Estimated by a model fitted to DFT

compound	method	remark	W_sep [J m-2]
SrGa4(112)/TiO2(110) [P4_2/mnm]	ML-estimated r2SCAN+rVV10	this method failed a lab check: work of separation	1.03
Ti(10-11)/α-W(111)	ML-estimated r2SCAN+rVV10	-	5.61
P63/mmc Tc(0001) on Fm-3m TbAs(100)	ML-estimated r2SCAN+rVV10	-	2.45
ScB2(10-11)/FePt(101)	ML-estimated r2SCAN+rVV10	-	3.86
MoN(11-20)/V2AlC(0001)	ML-estimated r2SCAN+rVV10	-	5.16
TiGe2(111)/V2AlC(0001)	ML-estimated r2SCAN+rVV10	-	4.02
Ta2Ni(110)/Sr3V2O8(0001)	ML-estimated r2SCAN+rVV10	this method failed a lab check: work of separation	1.62
Ag2SeO4(001)/CoCr2O4(111)	ML-estimated r2SCAN+rVV10	-	1.12
Nb5Te4(110)/Li(100)	ML-estimated r2SCAN+rVV10	-	1.09
TmAu(100)/Lu2Ti2O7(100)	ML-estimated r2SCAN+rVV10	this method failed a lab check: work of separation	2.08
I4/mmm ZrH2(112) on P63mc GaN(10-10)	ML-estimated r2SCAN+rVV10	this method failed a lab check: work of separation	3.02
Cmce BaB2Se6(001) on Fd-3m Si(111)	ML-estimated r2SCAN+rVV10	-	1.21
Pm-3m TbMg(100) on Fd-3m ZrMo2(111)	ML-estimated r2SCAN+rVV10	-	3.4
LuVO4(110)/MgWO4(010)	ML-estimated r2SCAN+rVV10	-	0.55
Fd-3m NdMg2(111) on I4/mcm Zr2Ni(110)	ML-estimated r2SCAN+rVV10	-	2.65
FeCo(110)/Hf(10-11)	ML-estimated r2SCAN+rVV10	-	4.53
IrO2(100)/LaGa2(0001)	ML-estimated r2SCAN+rVV10	-	4.93
Tc(0001)/Sr2TiO4(001)	ML-estimated r2SCAN+rVV10	this method failed a lab check: work of separation	1.16
Pnma YAlO3(110) on P312 SrGeTeO6(11-20)	ML-estimated r2SCAN+rVV10	-	2.67
Ta2O5(111) (B-type pentoxide type) with a Ru(0001) overlayer	ML-estimated r2SCAN+rVV10	this method failed a lab check: a work of adhesion's change between two substrates	1.54
Ga(111)/CuAlS2(110)	ML-estimated r2SCAN+rVV10	this method failed a lab check: work of separation	0.79
P-3m1 TiS2(0001) on Fd-3m C(111)	ML-estimated r2SCAN+rVV10	-	1.46
YGa2(0001)/ScPd3(111)	ML-estimated r2SCAN+rVV10	-	2.95
Fm-3m Ca(100) on P-3m1 Mg3Sb2(0001)	ML-estimated r2SCAN+rVV10	this method failed a lab check: work of separation	1.45
ScB2(0001)/cubic TaN(100)	ML-estimated r2SCAN+rVV10	-	4.62
LiB3O5(100)/Sr3SiO(100)	ML-estimated r2SCAN+rVV10	-	1.15
SrNb4O6(001)/Rh2P(100)	ML-estimated r2SCAN+rVV10	-	2.26
Fm-3m InTe(111) on P-421c Pd4Se(001)	ML-estimated r2SCAN+rVV10	-	2.6
Fm-3m TaN(100) on Pnma TiB(101)	ML-estimated r2SCAN+rVV10	-	4.04
PrPt2(110)/CaF2(110)	ML-estimated r2SCAN+rVV10	this method failed a lab check: work of separation	0.99
Pmmn Cu3Al(100) on P3121 BeF2(10-10)	ML-estimated r2SCAN+rVV10	this method failed a lab check: work of separation	0.77
CuAl(10-1)/Ca2Sn(001)	ML-estimated r2SCAN+rVV10	this method failed a lab check: work of separation	1.73